Estimates, from a fitted model

# ML-estimated modulus of elasticity [GPa]; ML-estimated modulus of compression [gigapascals]
Ca8Cr2C9N (space group #225) = 100 79
Ti0.3102Rh0.3498Ta0.33V0.01C = 354 280
TaC0.9702N0.0098 = 511 350
Mn3NiN0.0522O0.8178 = 178 110
SmMn2Si1.9Ge0.1 = 180 100
HoMn2Ge2 = 136 100
Sc2Ni2Ge = 128 120
Fe0.006SiB0.009C1.017 = 418 210
Sc3Mg10Ir2 = 87 67
Er3Ni4Sb6 = 114 90
HfC0.9186Al0.0484 = 412 240
HoScWC3 = 286 200
SrTe(H2N)2 = 34.2 23
Mn6AlSiC4 = 252 170
Ta0.29V0.71C = 482 300
Zn2W3O8 = 202 180